Surrogate-model predictions

With ML-r²SCAN+rVV10, we obtain for bcc Na(110) with a cubic YB₆(111) overlayer a work of separation per unit area of 0.84 J/m².
With ML-r²SCAN+rVV10, we obtain for I4/mmm SrGa4(101) on P63/mmc Dy(0001) a work of separation per unit area of 2.59 J/m².
Calculations on cubic ZnS(110) with a tetragonal Pt₃Ge(211) overlayer with ML-r²SCAN+rVV10 (remark: this method failed a lab check: work of separation) yield a work of separation per unit area of 1.28 J/m².
Calculations on Cmce Ga(111) on P63/mmc Zn(0001) with ML-r²SCAN+rVV10 yield a work of separation per unit area of 1.2 J/m².
With ML-r²SCAN+rVV10, we obtain for cubic HfW₂(111) with a hexagonal Pm(0001) overlayer a work of separation per unit area of 3.6 J/m².
Calculations on cubic MgAl₂O₄(110) with a hexagonal TaS₂(0001) overlayer with ML-r²SCAN+rVV10 (remark: this method failed a lab check: work of separation) yield a work of separation per unit area of 0.39 J/m².
Calculations on TiO₂(110) [P4₂/mnm] with a cubic ScPdSb(110) overlayer with ML-r²SCAN+rVV10 yield a work of separation per unit area of 1.74 J/m².
With ML-r²SCAN+rVV10, we obtain for P42/mnm CrO2(100) on P41212 MgAs4(101) (remark: this method failed a lab check: work of separation) a work of separation per unit area of 1.04 J/m².
Calculations on the interface between Cd(0001) and graphite-type C(0001) with ML-r²SCAN+rVV10 (remark: this method failed its lab check) yield an interface separation energy of 0.36 J/m².
With ML-r²SCAN+rVV10, we obtain for P4/mmm K2PdCl4(100) on I4/mmm Ba2ZnN2(101) a work of separation per unit area of 0.69 J/m².
With ML-r²SCAN+rVV10, we obtain for Pm-3m ErMg(110) on Fm-3m MnO(100) (remark: this method failed a lab check: work of separation) a work of separation per unit area of 1.93 J/m².
With ML-r²SCAN+rVV10, we obtain for the interface between Ti(0001) and CeO₂(110) (remark: this method failed a lab check: a work of adhesion's change between two substrates) an interface separation energy of 3.68 J/m².
With ML-r²SCAN+rVV10, we obtain for rhombohedral KNdTe₂(101̄4) with an orthorhombic Si₂N₂O(010) overlayer a work of separation per unit area of 1.46 J/m².
With ML-r²SCAN+rVV10, we obtain for cubic SrTl(110) with a rhombohedral Pd₂₀Te₇(011̄2) overlayer a work of separation per unit area of 1.95 J/m².
With ML-r²SCAN+rVV10, we obtain for rhombohedral Sb₂TeSe₂(0001) with a hexagonal NiSb(101̄1) overlayer (remark: this method failed a lab check: work of separation) a work of separation per unit area of 0.94 J/m².
Calculations on P63/mcm Ti5Si3(10-10) on Cmcm Pd3S(001) with ML-r²SCAN+rVV10 yield a work of separation per unit area of 4.52 J/m².
Calculations on Cmcm CaAg(001) on Fm-3m Rb2Se(111) with ML-r²SCAN+rVV10 (remark: this method failed a lab check: work of separation) yield a work of separation per unit area of 0.41 J/m².
With ML-r²SCAN+rVV10, we obtain for Fm-3m Pt(110) on Pmmn RuB2(110) a work of separation per unit area of 4.5 J/m².
Calculations on CrB-type NiB(111) with a hexagonal Dy(0001) overlayer with ML-r²SCAN+rVV10 yield a work of separation per unit area of 3.73 J/m².
With ML-r²SCAN+rVV10, we obtain for Fm-3m ErAs(100) on P-43m Cu3TaSe4(100) (remark: this method failed a lab check: work of separation) a work of separation per unit area of 0.97 J/m².
Calculations on hexagonal Ru(0001) with a hexagonal Hf(101̄1) overlayer with ML-r²SCAN+rVV10 yield a work of separation per unit area of 5.1 J/m².
Calculations on Pm-3m LaPd3(110) on F-43m ZnS(100) with ML-r²SCAN+rVV10 (remark: this method failed a lab check: work of separation) yield a work of separation per unit area of 1.96 J/m².
Calculations on rhombohedral InF₃(011̄2) with a tetragonal Zr₃GeO₈(101) overlayer with ML-r²SCAN+rVV10 yield a work of separation per unit area of 1.35 J/m².
Calculations on cubic CaS(100) with a cubic SrS(100) overlayer with ML-r²SCAN+rVV10 yield a work of separation per unit area of 0.36 J/m².